# ML estimates (not simulated directly)

ML-DFT-r2SCAN run on titanium arsenide (TiAs₂) (C2/m) finished: bulk modulus B_0 = 108 GPa
ML-r²SCAN with HSE06's shift run on amorphous As15Si11Te74 (remark: a learned potential made the glass; this method failed a lab check) finished: predicted Tauc bandgap E_g = 0.74 eV